Properties predicted by machine learning for known or invented materials (not simulated directly)

## Mn6As2Te3S (P-4m2, tetragonal)
ML-DFT-r2SCAN results
Drude plasma frequency: 1.50 eV

## CrFe6Ga (P-6m2)
ML-DFT-r2SCAN results
Drude plasma frequency: 3.16 eV

## Ni7La2 (P6_3/mmc, hexagonal)
ML-DFT-r2SCAN results
Drude plasma frequency: 2.33 eV

## Sn4As3Se (Cmmm, orthorhombic)
ML-r2SCAN+rVV10 results
Drude plasma frequency: 6.69 eV